Estimated by a model fitted to DFT

One Ca atom in place of a host Si atom immediately neighbouring Hf on the Si sublattice in low quartz (SiO2) was studied in ML-estimated HSE06 (remark: shallow levels aren't counted), where its (0/-1) level measured from the valence band maximum equals 3.06 eV. Within surrogate HSE06, a nearest-neighbor pair of Sn in place of one Zn atom and substitutional B on the Ga sublattice in crystalline InGaZnO4, with Ga and Zn ordered in rows is found to have an energy released by the reaction B_Ga(0) + Sn_Zn(+2) → B_Ga–Sn_Zn(+2) of 0.28 eV. Within surrogate HSE06, the Li_i defect directly beside a single K atom replacing Ga in wurtzite GaN in P63mc (remark: shallow levels aren't counted) is found to have a 0/-1 ionization level above the VBM of 0.93 eV. A W_i interstitial beside a zinc atom occupying a tungsten site in 2H-WSe2 in P63/mmc was studied in surrogate HSE06, where its binding energy for all-neutral constituents equals 3.46 eV. Within surrogate HSE06, the Al_Ti-Cu_Sr pair in tetragonal SrTiO3 in I4/mcm (remark: shallow levels aren't counted) is found to have a charge transition level (0/-1) below the conduction band minimum of 2.62 eV. The N_O-Ti_Ce complex in fluorite CeO2 was studied in surrogate HSE06, where its binding energy of the pair in charge state +7 equals 1.56 eV. Within surrogate r2SCAN, interstitial chromium diffusion in BeO in P63mc (wurtzite, charge 0) is found to have a diffusion barrier of 1.12 eV. Mo on Hf's site next to Si on O's site in monoclinic HfO2 was studied in ML-HSE06 (remark: shallow levels aren't counted), where its transition level above valence band (+8/+6) equals 1.4 eV. Substitutional N on the O sublattice paired with interstitial K in Cu2O in Pn-3m was studied in surrogate HSE06, where its binding energy (positive if they attract) (Fermi level at the conduction band's bottom) equals 0.72 eV. Within ML-r2SCAN, Nb migration by the vacancy mechanism in ZrN in Fm-3m (rock-salt, on Zr's site, paired with a vacancy of Zr) is found to have an energy barrier for diffusion (excluding formation) of 4.44 eV. The 1NN complex of P substituting for C with interstitial Li in 4H-SiC was studied in ML-HSE06, where its binding energy with pair and constituents neutral equals 0.97 eV. Ca substituting for Mo beside a C_Mo substitution in bulk 2H-MoS2 was studied in ML-HSE06, where its energy gain upon C_Mo(0) + Ca_Mo(0) → C_Mo–Ca_Mo(0) equals 1.65 eV. Al on Ga's site next to Zn on Ga's site in In0.5Ga0.5As, with In and Ga in alternate (001) planes (the real alloy is mostly random) was studied in estimated HSE06, where its E_B (neutral) equals -0.02 eV. Within ML-r2SCAN, Ni_Al bound to a nearest-neighbour Al vacancy in charge state -2 in wurtzite AlN is found to have an activation energy for migration of 2.46 eV. Within ML-HSE06, I occupying one P site and Sc at a site normally held by Ga on neighbouring sites in zinc-blende GaP is found to have a binding energy when E_F lies at the valence band's top of 0.19 eV. The Ge_Si-In_Si pair in β-Si3N4 was studied in ML-HSE06 (remark: shallow levels aren't counted), where its -1/-3 charge-state transition energy above the VBM equals 5.06 eV.